Estimates, from a fitted model

Columns: ML-estimated highest phonon frequency [cm-1]; ML-estimated hardness H [GPa]; ML-estimated bulk modulus B [GPa]; ML-estimated T_m [kelvin]
Sr2NiHoAsO3, 577, 5.4, 89, 1885
Sr3Ga4, 204, 2.80, 39.8, 1074
BiSe2Cl, 244, 0.82, 28.5, 742
RbIn(NH2)4, 3342, 1.98, 24.7, 647
Ag3BiSe3, 195, 0.90, 32.1, 825
LiAuC2N2, 2255, 1.85, 19.4, 559
Na6Ge2O7, 762, 3.16, 54, 1290
Rb2AgAsSe4, 286, 0.94, 17.2, 788